Q: What does ML-r2SCAN+rVV10 give for a (114) slab of TeSe (space group No. 139)?
A: The surface energy γ is 0.26 J/m².

Task: estimate the ML-r2SCAN result for a (10$\bar{1}$1) slab of La$_{18}$Al$_{2}$Co$_{2}$CuHg$_{4}$ (space group No. 189).
Answer: surface energy γ 0.84 J/m²

Q: What does ML-r2SCAN give for a (10$\bar{1}$) slab of double perovskite La$_{2}$ZnTiO$_{6}$?
A: The surface energy γ is 1.17 J/m².

Task: estimate the ML-r2SCAN result for a (0001) slab of ThV$_{3}$C$_{2}$ (space group No. 166).
Answer: surface energy γ 1.73 J/m²